Estimates, from a fitted model

Columns: ML-estimated static dielectric constant ε_s; ML-estimated melting point [kelvin]
EuTiTa0.92Nb0.08O6 (Pnma, no. 62) 38.4 2030
TaTiRhO6 32.4 1892
O11RbY7 14.1 2469
DyMnTe3 20.4 1377
Sr3O4 12.5 1797
SrZr(SiO3)3 8.0 1899
SrTi2PbS6 65 1324
Be0.1Ba0.9O 35.9 1908